# Surrogate-model predictions (not first-principles results)

When Sc3Mg2Zn3 [No. 71] is calculated with ML-r²SCAN, the enthalpy of formation is -0.27 eV/atom.
When I-42d ZnSiAs2(101) on P63/mmc MoS2(0001) is calculated with ML-r2SCAN+rVV10 with HSE06 band edges, the valence band offset ΔE_v (positive if lower in MoS2) is 0.56 eV.
When ZrP5O12 [No. 109] (T = 300 K) is calculated with ML-r²SCAN, the isotopically pure κ_ph is 1.31 W m⁻¹ K⁻¹.
When Pd8AgAl2 [No. 71] is calculated with ML-r²SCAN, the ω_p is 4.54 eV.
When V16Ga3SiC6 [No. 162] is calculated with ML-r²SCAN (remark: without LO-TO splitting), the ω_max(Γ) is 735 1/cm.
We ran ML-r2SCAN+rVV10 on amorphous Si53Hf41Sr6 oxide (remark: a learned potential made the glass) and found that its Young modulus is 84 GPa.
We ran ML-r²SCAN on amorphous Si47H36N4B13 at 1.971 g/cm³ (remark: a learned potential made the glass) and found that its static dielectric constant ε_0 is 11.6.
When a-Te55Zn27Si10Ti8 is calculated with ML-r2SCAN with HSE06's shift (remark: a learned potential made the glass; this method failed a lab check), the estimated Tauc band gap is 1.18 eV.